formula	space group	theory	bulk resistivity times mean free path along the axis where the product is largest [×10⁻¹⁶ Ω m²]
trigonal iron digermanide	P-31m, no. 162	ML-r2SCAN	39.7
CuTi6Au5	Immm	ML-r2SCAN	15.9
MgCu8Sn3	P3m1	ML-r2SCAN	16.2
tetragonal InScY14	P4/mmm, no. 123	ML-r2SCAN	45.3
rhombohedral Ni6C	R-3m, no. 166	ML-r2SCAN	12.6
monoclinic Au7Ca2Ge2	C2/m, no. 12	ML-r2SCAN	24.2
rhombohedral InRhLaSc	R3m, no. 160	ML-r²SCAN+rVV10	23.3
tetragonal In2Mn2SiGe	P4/mmm, no. 123	ML-r2SCAN	23.6